These calculated values have been blurred a little, so none is exact.

In the approximate r2SCAN description of diffusion of the Sc_La-Va_La complex in hexagonal lanthanum oxide (P-3m1, 3- charge state), the ΔE_m for migration in the (0 0 1) plane is 1.4 eV.
Our approximate HSE06 estimate of the ΔE_m for migration in the (0 0 1) plane for He migration by the interstitial mechanism in WSe2 (P63/mmc, bulk 2H, charge 0) is about 0.70 eV.
If approximate r2SCAN is used for S_i diffusion in zinc oxide (2+ charge state), the resulting ΔE_m for migration in the (0 0 1) plane is 0.8 eV.
The predicted migration energy along [0 0 1] for He_i diffusion in wurtzite beryllium oxide (P63mc, neutral charge state), using approximate HSE06, is about 2.12 eV.
The approximate HSE06 data give the migration barrier in all three dimensions for B_i diffusion in ordered zinc-blende Si0.5Ge0.5 (F-43m, 1- charge state) as about 1.0 eV.
